## Al4SnO7 in #31
ML-DFT-r2SCAN results
lattice contribution to the permittivity ε_latt: 3.95